Q: What does ML-DFT-r2SCAN give for Ni$_3$MoO$_4$ [I-42m, no. 121]?
A: The log moment slope with log volume is 0.48.

Q: What does ML-DFT-r2SCAN give for Cu$_3$FeSe$_4$ [P-43m, no. 215]?
A: The log moment slope with log volume is 0.33.

Task: estimate the ML-DFT-r2SCAN result for Ti3Mn2IrSi3 [Amm2].
Answer: log moment slope with log volume 2.49